Machine-learning estimates

[ML-r2SCAN+rVV10] SnCuAgTe3 (space group Cc): maximum phonon gap width Δω_max = 11 cm^-1